ML estimates for known or invented materials.

tetragonal BaMnCoAs2 (space group No. 119), one arsenic and one cobalt atom with their lattice sites swapped, charge: 0; ML-r2SCAN; energy to exchange two nearby atoms: 3.45 eV
orthorhombic Mg2Rh5Si4 (space group No. 69), one silicon and one rhodium atom with their lattice sites swapped, charge: 0; ML-r2SCAN; energy to exchange two nearby atoms: 1.79 eV
triclinic Ac2Ti6Fe2S11 (space group No. 2), one iron and one titanium atom with their lattice sites swapped, charge: 0; ML-r2SCAN; energy to exchange two nearby atoms: 1.34 eV
KCaIrH6 (space group F-43m), H and Ir on each other's sites, charge: 0; ML-r2SCAN; energy to exchange two nearby atoms: 3.74 eV